Surrogate-model predictions

Task: estimate the estimated r2SCAN+rVV10 result for a P4/mmm NbRu (101)/P4/mbm Nb3Si2 (110) stack.
Answer: work of separation per unit area 4.52 J/m2

Task: estimate the estimated r2SCAN+rVV10 result for CoAl (110)/TiAl-terminated Ti3AlC (111) (remark: this method has passed no lab check, and failed one on pairs that react).
Answer: interface separation energy 4.22 J/m2

Task: estimate the estimated r2SCAN+rVV10 result for Cmcm InBr(010) on Pmn21 Te2SO7(010).
Answer: work of separation per unit area 0.19 J/m2

Q: What does estimated r2SCAN+rVV10 give for Fm-3m CeO2(111) on Fm-3m Xe(111)?
A: The work of separation per unit area is 0.17 J/m2.

Q: What does estimated r2SCAN+rVV10 give for a Pm-3m TiTc (110)/P6/mmm SrPd5 (10-10) stack?
A: The work of separation per unit area is 4.33 J/m2.

Task: estimate the estimated r2SCAN+rVV10 result for a Pn-3m Ag2O (110)/I-42d AgAlTe2 (101) stack.
Answer: work of separation per unit area 1.16 J/m2

Q: What does estimated r2SCAN+rVV10 give for a Fm-3m Al (111)/P21/m TaSe3 (001) stack?
A: The work of separation per unit area is 0.84 J/m2.

Task: estimate the estimated r2SCAN+rVV10 result for a Fm-3m KCl (110)/P42/mnm GeO2 (110) stack.
Answer: work of separation per unit area 0.71 J/m2

Q: What does estimated r2SCAN+rVV10 give for Pnma LaInO3(100) on Pnma LaRhO3(100)?
A: The work of separation per unit area is 3.12 J/m2.

Task: estimate the estimated r2SCAN+rVV10 result for an I4/mmm Pr2O2Te (103)/Pbcn Rh2S3 (010) stack.
Answer: work of separation per unit area 1.1 J/m2

Task: estimate the estimated r2SCAN+rVV10 result for Fm-3m Au(100) on I4/mmm Gd2BiO2(103).
Answer: work of separation per unit area 1.53 J/m2

Task: estimate the estimated r2SCAN+rVV10 result for a Fm-3m VN (100)/Pm-3m Na3OCl (110) stack (remark: this method failed a lab check: work of separation).
Answer: work of separation per unit area 0.63 J/m2

Task: estimate the estimated r2SCAN+rVV10 result for a Pm-3m CoAl (110)/R-3m PtCoO2 (01-12) stack.
Answer: work of separation per unit area 2.98 J/m2

Q: What does estimated r2SCAN+rVV10 give for P42/mnm GeO2(110) on R-3 MgPSe3(0001)?
A: The work of separation per unit area is 0.3 J/m2.

Q: What does estimated r2SCAN+rVV10 give for Au(001) on Mo-ended Mo3Si(110) (A15 structure) (remark: this method has passed no lab check, and failed one on pairs that react)?
A: The interface separation energy is 3.47 J/m2.

Q: What does estimated r2SCAN+rVV10 give for Cmcm YSi(010) on Pnnm Pd2B(101)?
A: The work of separation per unit area is 2.9 J/m2.

Task: estimate the estimated r2SCAN+rVV10 result for a P-3m1 TiTe2 (0001)/Pm-3m LaZn (110) stack.
Answer: work of separation per unit area 1.39 J/m2

Task: estimate the estimated r2SCAN+rVV10 result for Cmcm LaRh(010) on Pm-3m VTc(110).
Answer: work of separation per unit area 3.01 J/m2

Task: estimate the estimated r2SCAN+rVV10 result for a Fm-3m NaCl (110)/Pnma CaTiO3 (001) stack.
Answer: work of separation per unit area 0.87 J/m2

Task: estimate the estimated r2SCAN+rVV10 result for a Pc Ag2ZnSiS4 (010)/P4mm PbTiO3 (100) stack.
Answer: work of separation per unit area 0.55 J/m2

Task: estimate the estimated r2SCAN+rVV10 result for a Pnma SrGd2O4 (001)/Fm-3m Rb2O (100) stack.
Answer: work of separation per unit area 0.58 J/m2

Q: What does estimated r2SCAN+rVV10 give for a P21/c Pd7Se2 (10-1)/P4/mmm CoPt (100) stack?
A: The work of separation per unit area is 3.5 J/m2.

Q: What does estimated r2SCAN+rVV10 give for an I-42m V3S (101)/C2/m Y2Si2O7 (010) stack (remark: this method failed a lab check: work of separation)?
A: The work of separation per unit area is 1.89 J/m2.

Q: What does estimated r2SCAN+rVV10 give for a P-6m2 MoC (11-20)/Pm-3m KMgH3 (110) stack (remark: this method failed a lab check: work of separation)?
A: The work of separation per unit area is 1.56 J/m2.

Q: What does estimated r2SCAN+rVV10 give for a Fd-3m LaRu2 (111)/P3121 GaPO4 (0001) stack (remark: this method failed a lab check: work of separation)?
A: The work of separation per unit area is 3.26 J/m2.

Q: What does estimated r2SCAN+rVV10 give for a R-3m PdCoO2 (01-12)/R3m GeTe (11-20) stack (remark: this method failed a lab check: work of separation)?
A: The work of separation per unit area is 1.14 J/m2.

Q: What does estimated r2SCAN+rVV10 give for Pb (001)/Ti-terminated Ti2SC (0001) (remark: this method has passed no lab check, and failed one on pairs that react)?
A: The interface separation energy is 2.48 J/m2.

Q: What does estimated r2SCAN+rVV10 give for P63/mmc TaS2(0001) on P42/mnm RuO2(101)?
A: The work of separation per unit area is 0.44 J/m2.

Task: estimate the estimated r2SCAN+rVV10 result for an I4/mmm WSi2 (110)/P63mc ZnS (0001)A [4H polytype] stack (remark: this method failed a lab check: work of separation).
Answer: work of separation per unit area 1.43 J/m2

Task: estimate the estimated r2SCAN+rVV10 result for a Pbcn Rh2O3 (100)/I41/a CaWO4 (001) stack.
Answer: work of separation per unit area 2 J/m2

Q: What does estimated r2SCAN+rVV10 give for a P63/mmc Pm (0001)/Fm-3m ThN (100) stack?
A: The work of separation per unit area is 1.96 J/m2.

Task: estimate the estimated r2SCAN+rVV10 result for a P3121 Se (10-10)/R-3c Cr2O3 (0001) stack.
Answer: work of separation per unit area 0.6 J/m2